Within ML-r2SCAN+rVV10, amorphous Hf–Mg–Ti–O (26.1 at.% Hf, 5.6 at.% Mg, 3.5 at.% Ti and 64.8 at.% O) (remark: a learned potential made the glass) is found to have an energy of formation ΔE_f of -3.60 eV per atom.
amorphous FeSiBN (atomic ratio Fe:Si:B:N = 17:44:26:13, 2.131 g/cm3) was studied in ML-r2SCAN+rVV10 (remark: a learned potential made the glass), where its energy of formation ΔE_f equals 0.01 eV per atom.